Surrogate-model predictions for known or invented materials

formula & theory & remark & result \\
\hline
AgNbO$_{3}$/PbTiO$_{3}$ heterojunction, coherently strained to (001)-oriented LSAT & an ML model of a dielectric-dependent hybrid + SOC & this method failed a lab check & CBO (PbTiO$_{3}$ relative to AgNbO$_{3}$) 0.54 eV \\
β-Al$_{1.5}$In$_{0.25}$Ga$_{0.25}$O$_{3}$/β-Al$_{1.25}$In$_{0.25}$Ga$_{0.5}$O$_{3}$ heterojunction, coherently strained to (−201)-oriented β-Al$_{0.75}$Ga$_{1.25}$O$_{3}$ & an ML model of a dielectric-dependent hybrid + SOC & this method failed a lab check & CBO (β-Al$_{1.25}$In$_{0.25}$Ga$_{0.5}$O$_{3}$ relative to β-Al$_{1.5}$In$_{0.25}$Ga$_{0.25}$O$_{3}$) -0.24 eV \\
β-In$_{0.25}$Ga$_{1.75}$O$_{3}$/β-Al$_{0.5}$In$_{0.5}$GaO$_{3}$ heterojunction, coherently strained to (−201)-oriented β-Al$_{1.25}$In$_{0.5}$Ga$_{0.25}$O$_{3}$ & an ML model of a dielectric-dependent hybrid + SOC & this method failed a lab check & CBO (β-Al$_{0.5}$In$_{0.5}$GaO$_{3}$ relative to β-In$_{0.25}$Ga$_{1.75}$O$_{3}$) 0.18 eV \\
AgTaO$_{3}$/KNbO$_{3}$ heterojunction, coherently strained to (001)-oriented YAl$_{0.25}$Lu$_{0.75}$O$_{3}$ & an ML model of a dielectric-dependent hybrid + SOC & this method failed a lab check & CBO (KNbO$_{3}$ relative to AgTaO$_{3}$) -0.79 eV \\